Surrogate-model predictions for real and hypothetical materials (not first-principles results)

Calculations on Ba migration by the interstitial mechanism in BaF2 (P42/mnm) (charge: 2, path: the easiest) with ML-HSE06 on a learned potential's paths yield a diffusion barrier of 0.65 eV.
Calculations on F migration by the interstitial mechanism in InVF6 (R-3) (charge: -1, path: the easiest) with ML-HSE06 on a learned potential's paths yield a diffusion barrier of 0.22 eV.